{"formula": "La1 N1 O1 Sn1", "sg": "Pca21", "xc": "ML-r2SCAN+rVV10", "phonon contribution to the Helmholtz free energy (T = 50 K) [meV per atom]": 47}
{"formula": "F6 Rh1 Zn1", "sg": "P-1", "xc": "ML-r²SCAN", "phonon contribution to the Helmholtz free energy (T = 50 K) [meV per atom]": 54}